Properties predicted by machine learning for known or invented materials.

We ran ML-r2SCAN+rVV10 on amorphous Hf75Lu19Ti6 oxide (remark: a learned potential made the glass) and found that its formation energy is -3.73 eV/atom.

When a-TaZrO$_x$ (Ta:Zr = 66:34) is calculated with ML-r2SCAN+rVV10 (remark: a learned potential made the glass), the formation energy is -3.22 eV/atom.

We ran ML-r2SCAN+rVV10 on a-Ge–Si–Sb (18 at.% Ge, 65 at.% Si and 17 at.% Sb) (remark: a learned potential made the glass) and found that its formation energy is 0.22 eV/atom.

When a-SiC (atomic ratio Si:C = 55:45, mass density 1.629 g cm⁻³) is calculated with ML-r2SCAN+rVV10 (remark: a learned potential made the glass), the formation energy is 0.40 eV/atom.

When a-LaCaInO$_x$ (La:Ca:In = 62:23:15) is calculated with ML-r2SCAN+rVV10 (remark: a learned potential made the glass), the formation energy is -3.25 eV/atom.

We ran ML-r2SCAN+rVV10 on a-HfMgLaO$_x$ (Hf:Mg:La = 68:23:9) (remark: a learned potential made the glass) and found that its formation energy is -3.61 eV/atom.

We ran ML-r2SCAN+rVV10 on a-HfTaSiO$_x$ (Hf:Ta:Si = 55:37:8) (remark: a learned potential made the glass) and found that its formation energy is -3.39 eV/atom.

We ran ML-r2SCAN+rVV10 on amorphous B92La8 oxide (remark: a learned potential made the glass) and found that its formation energy is -2.68 eV/atom.

We ran ML-r2SCAN+rVV10 on a-Nb–Sb–Te–S (28 at.% Nb, 22 at.% Sb, 18 at.% Te and 32 at.% S) (remark: a learned potential made the glass) and found that its formation energy is -0.45 eV/atom.

We ran ML-r2SCAN+rVV10 on amorphous Sn67Ga24Zn9 oxide (remark: a learned potential made the glass) and found that its formation energy is -1.78 eV/atom.

When amorphous In73Ge15Mo12 oxide is calculated with ML-r2SCAN+rVV10 (remark: a learned potential made the glass), the formation energy is -1.86 eV/atom.

We ran ML-r2SCAN+rVV10 on a-GeTaO$_x$ (Ge:Ta = 56:44) (remark: a learned potential made the glass) and found that its formation energy is -2.33 eV/atom.

When a-Ag–Ge–Te (18 at.% Ag, 21 at.% Ge and 61 at.% Te) is calculated with ML-r2SCAN+rVV10 (remark: a learned potential made the glass), the formation energy is 0.05 eV/atom.

We ran ML-r2SCAN+rVV10 on a-Cu–Ge–Se–S (40 at.% Cu, 31 at.% Ge, 10 at.% Se and 19 at.% S) (remark: a learned potential made the glass) and found that its formation energy is -0.04 eV/atom.

We ran ML-r2SCAN+rVV10 on amorphous Fe87Te13 oxide (remark: a learned potential made the glass) and found that its formation energy is -1.91 eV/atom.

We ran ML-r2SCAN+rVV10 on amorphous Si59P22Li19 oxide (remark: a learned potential made the glass) and found that its formation energy is -2.76 eV/atom.

We ran ML-r2SCAN+rVV10 on a-Ge–Sb–Te–Se (53 at.% Ge, 8 at.% Sb, 36 at.% Te and 3 at.% Se) (remark: a learned potential made the glass) and found that its formation energy is 0.09 eV/atom.

We ran ML-r2SCAN on a-Ni–Ta–N (67 at.% Ni, 6 at.% Ta and 27 at.% N) (remark: a learned potential made the glass) and found that its formation energy is 0.04 eV/atom.

We ran ML-r2SCAN+rVV10 on amorphous Si42Hf33B25 oxynitride with 12% N (remark: a learned potential made the glass) and found that its formation energy is -2.84 eV/atom.

When a-WZrPO$_x$ (W:Zr:P = 59:30:11) is calculated with ML-r2SCAN+rVV10 (remark: a learned potential made the glass), the formation energy is -2.61 eV/atom.

When a-Na-Mg-B-O-N (cation ratio Na:Mg:B = 49:27:24, N/(N+O) = 0.33) is calculated with ML-r2SCAN+rVV10 (remark: a learned potential made the glass), the formation energy is -1.86 eV/atom.

We ran ML-r2SCAN+rVV10 on a-As–Sb–Te–Se (4 at.% As, 51 at.% Sb, 17 at.% Te and 28 at.% Se) (remark: a learned potential made the glass) and found that its formation energy is -0.04 eV/atom.

When a-ScHfO$_x$ (Sc:Hf = 61:39) is calculated with ML-r2SCAN+rVV10 (remark: a learned potential made the glass), the formation energy is -3.77 eV/atom.

We ran ML-r2SCAN+rVV10 on a-Al–Te–Se (34 at.% Al, 25 at.% Te and 41 at.% Se) (remark: a learned potential made the glass) and found that its formation energy is -0.60 eV/atom.